Learned estimates of DFT results (not first-principles results).

Formula & Theory & Remark & ρ [g/cm3] \\
\hline
a-Nb$_2$O$_5$-SiO$_2$-La$_2$O$_3$-Al$_2$O$_3$ (24.6 mol% Nb$_2$O$_5$, 17.7 mol% La$_2$O$_3$ and 11.5 mol% Al$_2$O$_3$, balance SiO$_2$) & ML-r2SCAN+rVV10 & a learned potential made the glass & 4.24 \\
a-SiO$_2$-GeO$_2$-B$_2$O$_3$-P$_2$O$_5$ (34.3 mol% GeO$_2$, 14.2 mol% B$_2$O$_3$ and 4.1 mol% P$_2$O$_5$, balance SiO$_2$) & ML-r2SCAN+rVV10 & a learned potential made the glass & 2.64 \\
amorphous Co54B22W24 & ML-r²SCAN & a learned potential made the glass & 12.09 \\
amorphous Sn50Al45In5 oxide & ML-r2SCAN+rVV10 & a learned potential made the glass & 5.39 \\
amorphous MgO/In$_2$O$_3$-doped ZnO (13.1 mol% MgO and 9.3 mol% In$_2$O$_3$) & ML-r2SCAN+rVV10 & a learned potential made the glass & 5.56 \\
amorphous Hf57Mg33Sr10 oxynitride with 6% N & ML-r2SCAN+rVV10 & a learned potential made the glass & 7.35 \\
a-Se$_{41}$Si$_{22}$Te$_{37}$ & ML-r2SCAN+rVV10 & a learned potential made the glass & 4.21 \\
a-Si$_{0.4}$Zr$_{0.31}$Al$_{0.2}$B$_{0.09}$O$_x$N$_y$ (N/(N+O) = 0.83) & ML-r2SCAN+rVV10 & a learned potential made the glass & 3.92 \\
a-SiO$_2$-ZnO-Na$_2$O (33 mol% ZnO and 9.9 mol% Na$_2$O, balance SiO$_2$) & ML-r2SCAN+rVV10 & a learned potential made the glass & 3.04 \\
a-B$_{0.62}$Zr$_{0.28}$Al$_{0.1}$O$_x$N$_y$ (N/(N+O) = 0.51) & ML-r2SCAN+rVV10 & a learned potential made the glass & 3.45 \\
a-SnO$_2$-P$_2$O$_5$-ZnO (19.8 mol% P$_2$O$_5$ and 8.4 mol% ZnO, balance SnO$_2$) & ML-r2SCAN+rVV10 & a learned potential made the glass & 5.01 \\
amorphous Sb21Nb33In46 & ML-r2SCAN+rVV10 & a learned potential made the glass & 7.56 \\